Estimated by a model fitted to DFT

wurtzite GaN, V_Ga-O_i pair | ML-HSE06 (remark: shallow levels aren't counted) | location of ε(0/-1) above the valence band edge: 1.64 eV
ZnTe (F-43m), migration of interstitial lanthanum, zinc-blende, charge +3 | ML-estimated HSE06 | kinetic barrier to long-range diffusion: 1.29 eV